Estimated by a model fitted to DFT

{"compound": "film of TmIn3(110) on YCrO3(001)", "method": "ML-estimated r²SCAN+rVV10", "remark": "this method failed a lab check: work of separation", "work of separation W_sep [J/m^2]": 1.84}
{"compound": "film of Cu3NbSe4(110) on InGaN2(100) [wurtzite (11-20)]", "method": "ML-estimated r²SCAN+rVV10", "work of separation W_sep [J/m^2]": 0.98}
{"compound": "film of tetragonal MoO2(101) on CoAl(110)", "method": "ML-estimated r²SCAN+rVV10", "work of separation W_sep [J/m^2]": 2.55}
{"compound": "film of Ag(110) on Bi2GeTe4(0001)", "method": "ML-estimated r²SCAN+rVV10", "remark": "this method failed a lab check: work of separation", "work of separation W_sep [J/m^2]": 0.85}
{"compound": "film of HfMo2(110) on SnTe(100)", "method": "ML-estimated r²SCAN+rVV10", "remark": "this method failed a lab check: work of separation", "work of separation W_sep [J/m^2]": 3.16}
{"compound": "film of Y2C3(110) on Pb2ZrTiO6(100) [perovskite (110)]", "method": "ML-estimated r²SCAN+rVV10", "remark": "this method failed a lab check: work of separation", "work of separation W_sep [J/m^2]": 2.53}
{"compound": "film of Nd(0001) on NiGe(001)", "method": "ML-estimated r²SCAN+rVV10", "work of separation W_sep [J/m^2]": 2.92}
{"compound": "film of Hf(10-10) on ZrH2(112)", "method": "ML-estimated r²SCAN+rVV10", "work of separation W_sep [J/m^2]": 3.69}
{"compound": "film of In(101) on Co2MnGe(110)", "method": "ML-estimated r²SCAN+rVV10", "work of separation W_sep [J/m^2]": 2.15}
{"compound": "film of ScGe(010) on SiSe2(010)", "method": "ML-estimated r²SCAN+rVV10", "remark": "this method failed a lab check: work of separation", "work of separation W_sep [J/m^2]": 0.57}
{"compound": "film of Be(0001) on Cr5B3(001)", "method": "ML-estimated r²SCAN+rVV10", "work of separation W_sep [J/m^2]": 5.27}
{"compound": "film of CsF(100) on BaZrO3(100)", "method": "ML-estimated r²SCAN+rVV10", "work of separation W_sep [J/m^2]": 1.61}
{"compound": "film of InTe(110) on CuAlTe2(001)", "method": "ML-estimated r²SCAN+rVV10", "remark": "this method failed a lab check: work of separation", "work of separation W_sep [J/m^2]": 0.44}
{"compound": "film of TiO2(112) (I41/amd) on Bi2TeO5(100)", "method": "ML-estimated r²SCAN+rVV10", "work of separation W_sep [J/m^2]": 0.52}
{"compound": "Pnma ZrGe(110) on R-3 TiNb3O6(10-11)", "method": "ML-estimated r²SCAN+rVV10", "remark": "this method failed a lab check: work of separation", "work of separation W_sep [J/m^2]": 1.43}
{"compound": "film of Sn(100) on CoAl2O4(111)", "method": "ML-estimated r²SCAN+rVV10", "remark": "this method failed a lab check: work of separation", "work of separation W_sep [J/m^2]": 1.01}
{"compound": "film of ScPd3(110) on GaP(110)", "method": "ML-estimated r²SCAN+rVV10", "remark": "this method failed a lab check: work of separation", "work of separation W_sep [J/m^2]": 2.42}
{"compound": "film of Au(100) on Na(111)", "method": "ML-estimated r²SCAN+rVV10", "work of separation W_sep [J/m^2]": 1.78}
{"compound": "Im-3m V(110) on R-3 CaPtF6(01-12)", "method": "ML-estimated r²SCAN+rVV10", "remark": "this method failed a lab check: work of separation", "work of separation W_sep [J/m^2]": 5.04}
{"compound": "film of NbAs(001) on Pd2B(010)", "method": "ML-estimated r²SCAN+rVV10", "work of separation W_sep [J/m^2]": 3.36}
{"compound": "Na(110)/VN(001) stack", "method": "ML-estimated r²SCAN+rVV10", "remark": "this method has passed no lab check, and failed one on pairs that react", "work of separation W_sep [J/m^2]": 0.91}
{"compound": "film of Ru(10-11) on SiO2(101) (I-42d)", "method": "ML-estimated r²SCAN+rVV10", "remark": "this method failed a lab check: work of separation", "work of separation W_sep [J/m^2]": 2.25}
{"compound": "film of HgPo(100) on WC(10-10)", "method": "ML-estimated r²SCAN+rVV10", "work of separation W_sep [J/m^2]": 1.41}
{"compound": "V(110)/CeO2(111) stack", "method": "ML-estimated r²SCAN+rVV10", "remark": "this method failed a lab check: a work of adhesion's change between two substrates", "work of separation W_sep [J/m^2]": 3.47}
{"compound": "film of MoGe2(101) on Ta(110)", "method": "ML-estimated r²SCAN+rVV10", "work of separation W_sep [J/m^2]": 4.11}
{"compound": "Pnma MoGe2(001) on P42/nmc HfO2(101)", "method": "ML-estimated r²SCAN+rVV10", "remark": "this method failed a lab check: work of separation", "work of separation W_sep [J/m^2]": 1.77}
{"compound": "film of TiAl3(001) on Rh(111)", "method": "ML-estimated r²SCAN+rVV10", "work of separation W_sep [J/m^2]": 5.19}
{"compound": "Fd-3m LaPt2(110) on R-3m RbSmSe2(10-14)", "method": "ML-estimated r²SCAN+rVV10", "remark": "this method failed a lab check: work of separation", "work of separation W_sep [J/m^2]": 1.11}
{"compound": "P-3m1 MgI2(01-11) on Pbca ZnSb(001)", "method": "ML-estimated r²SCAN+rVV10", "work of separation W_sep [J/m^2]": 0.21}
{"compound": "Pb(001) on Hf-ended SrHfO3(101) (orthorhombic perovskite structure)", "method": "ML-estimated r²SCAN+rVV10", "remark": "this method failed a lab check: a work of adhesion's change between two substrates", "work of separation W_sep [J/m^2]": 0.66}
{"compound": "film of In(001) on hexagonal Co(10-11)", "method": "ML-estimated r²SCAN+rVV10", "work of separation W_sep [J/m^2]": 2.37}
{"compound": "film of Hf(0001) on IrGe(001)", "method": "ML-estimated r²SCAN+rVV10", "work of separation W_sep [J/m^2]": 4.43}